A fitted model's guesses for materials that may not exist (not calculations).

| Crystal | Space group | Case | Functional | Remark | Transition level above valence band (0/-1) [eV] |
|---|---|---|---|---|---|
| SnMg₂GeAs₄ | I4̄, No. 82 | Al_Sn | ML-HSE06 | further charges may be stable | 0.02 |
| Ag3PS4 | Pmn21 | N on S's site | ML-r²SCAN with HSE06 band edges | further charges may be stable | 0.39 |
| TiS₂ | R3̄m, No. 166 | vanadium dopant on a Ti site | ML-r²SCAN+rVV10 with HSE06 band edges | further charges may be stable | 0.39 |
| YAlN2 | I-42d | Be on Al's site | ML-r²SCAN with HSE06 band edges | further charges may be stable | 0.83 |
| W2MoS6 | P-6m2 | S on Mo's site | ML-r²SCAN+rVV10 with HSE06 band edges | further charges may be stable | 0.83 |
| Bi₆PbBa₃Se₁₃ | Pmma, No. 51 | Pr_Ba | ML-HSE06 | further charges may be stable; 4f levels left out | 1.48 |
| Cu₃AgO₂ | R3̄m, No. 166 | Hᵢ | ML-HSE06 | further charges may be stable | 1.76 |
| GeSeS | P3m1, No. 156 | N_Se | ML-r²SCAN+rVV10 with HSE06 band edges | further charges may be stable | 0.52 |
| Sc₄C₂O₉ | P4̄2₁c, No. 114 | V_C | ML-HSE06 | further charges may be stable | 2.04 |
| ZnCd₂Se₂S | Cmc2₁, No. 36 | Li_Cd | ML-HSE06 | further charges may be stable | 0.12 |
| Au₂SrO₄ | I4₁/a, No. 88 | V_Au | ML-r²SCAN with HSE06 band edges | further charges may be stable | 1.82 |
| SiGe₂Pt₃Se₃ | P2₁3, No. 198 | Se_Pt | ML-HSE06 | further charges may be stable | 1.02 |
| SiC | P3m1, No. 156 | P_C | ML-r²SCAN with HSE06 band edges | further charges may be stable | 3.05 |
| LiLaSrSe₂S | Cmcm, No. 63 | N_S | ML-DD-RSH-CAM | further charges may be stable | 1.33 |
| TaSr₂N₃ | C2/c, No. 15 | Mo_Ta | ML-HSE06 | further charges may be stable | 3.11 |
| ZnFe2O4 | P3m1 | N on O's site | ML-r²SCAN with HSE06 band edges | further charges may be stable | 1.28 |
| Ca₂Ge₃O₈ | C2/m, No. 12 | V_Ge | ML-r²SCAN with HSE06 band edges | further charges may be stable | 2.10 |
| CuAu-ordered AlCuS₂ | - | P_S | ML-r²SCAN with HSE06 band edges | further charges may be stable | 1.10 |
| ZnLi₄Ge₂Te₃S₄ | C2, No. 5 | N_Li | ML-DD-RSH-CAM | further charges may be stable | 2.09 |
| AgCuCdSiTe4 | I-4 | Ag vacancy | ML-r²SCAN+rVV10 with HSE06 band edges | further charges may be stable | 0.03 |
| CdCu₂GeSe₃S | Cm, No. 8 | Ni_Ge | ML-r²SCAN with HSE06 band edges | further charges may be stable | 0.49 |
| SrClF | P4/nmm, No. 129 | O_F | ML-HSE06 | further charges may be stable | 2.58 |
| SbO₅As | P2₁2₁2₁, No. 19 | F_O | ML-HSE06 | further charges may be stable | 3.40 |
| Si₂As₂Te₅ | P3̄m1, No. 164 | V_As | ML-r²SCAN+rVV10 with HSE06 band edges | further charges may be stable | 0.00 |